Machine-learning estimates, not calculations

cubic LuMg(100)/hexagonal TaB2(0001) interface by ML-r2SCAN+rVV10 -> ideal work of separation 4.59 J m-2
cubic MgTe2(100)/tetragonal Ba2OTe(001) interface by ML-r2SCAN+rVV10 -> ideal work of separation 0.37 J m-2
orthorhombic GdAlO3(100)/zinc-blende ZnTe(110) interface by ML-r2SCAN+rVV10 -> ideal work of separation 0.42 J m-2
fcc Ag(110)/half-Heusler YNiSb(100) interface by ML-r2SCAN+rVV10 (remark: this method failed a lab check: work of separation) -> ideal work of separation 1.7 J m-2
CsCl-type NdZn(100)/rhombohedral BaGeF6(10-10) interface by ML-r2SCAN+rVV10 (remark: this method failed a lab check: work of separation) -> ideal work of separation 1.42 J m-2
monoclinic TaAs2(20-1)/fcc Ag(111) interface by ML-r2SCAN+rVV10 -> ideal work of separation 1.81 J m-2
Pb(111) on a TiAl-terminated Ti3AlC(001) substrate by ML-r2SCAN+rVV10 (remark: this method has passed no lab check, and failed one on pairs that react) -> ideal work of separation 1.69 J m-2
C15 ZrW2(110)/monoclinic Bi2O3(010) interface by ML-r2SCAN+rVV10 (remark: this method failed a lab check: work of separation) -> ideal work of separation 2.35 J m-2
P6/mmm NbB2(11-20) on R-3m BaGeF6(11-20) by ML-r2SCAN+rVV10 (remark: this method failed a lab check: work of separation) -> ideal work of separation 0.51 J m-2
cubic CsPbF3(100)/tetragonal Na2HgO2(001) interface by ML-r2SCAN+rVV10 -> ideal work of separation 0.47 J m-2
I-4 Cu2ZnSnS4(001) on Pnma Na2S5(001) by ML-r2SCAN+rVV10 -> ideal work of separation 0.67 J m-2
TiO2(110) (P4_2/mnm)/cubic RbHgF3(110) interface by ML-r2SCAN+rVV10 -> ideal work of separation 1.29 J m-2